Properties predicted by machine learning for known or invented materials (not simulated directly)

| compound | symmetry | system | functional | remark | result |
|---|---|---|---|---|---|
| BeZnSe2 | Pna2_1 | - | ML-r²SCAN | - | max. piezo charge constant d (shear mode) 1.29 pC/N |
| Sc4Y3Si2 | C2/m | - | ML-r²SCAN | - | rms Fermi velocity ⟨v_F²⟩^(1/2) 1.86 ×10⁵ m/s |
| Sn2Lu2O7 | C2/m | at 300 K | ML-r²SCAN | - | 90% quantile of the κL-weighted phonon frequency distribution 164 cm-1 |
| CrGaSe3 | Pnma | - | ML-r²SCAN | - | volume 24.1 Å³/atom |
| NbNi4Pt4 | I4/mmm | - | ML-r²SCAN | - | ε2^inter(1.5 eV) 41.7 |
| Sc6Pd5Au | Cmmm | - | ML-r²SCAN | - | imaginary part of the dielectric function at 633 nm 5.4 |
| CuAsS2 | Pnma | F on the S site, in the growth that favours it most | ML-r2SCAN+rVV10 with HSE06 band edges | further charges may be stable | E_form at the VBM (q = +1) 0.57 eV |
| Al2FeV | Fm-3m | - | ML-r²SCAN | - | wavelength of the reflectance dip 495 nm |
| Ni6Li5O9 | P1 | - | ML-r2SCAN+U | - | maximum local magnetic moment 1.62 μ_B |
| NaRhBaO3 | P2_1/m | - | ML-r2SCAN + SOC | - | valence-band linear Rashba/Dresselhaus spin-splitting coefficient 0.0000 eV Å |
| Li2HfMoO6 | P21/c | - | ML-r2SCAN+U | - | vibrational free energy at 200 K 59.1 meV/atom |
| ULi3Ge2S6 | C2/m | - | ML-r²SCAN | - | energy separation to the next valence band of the same spin 0.150 eV |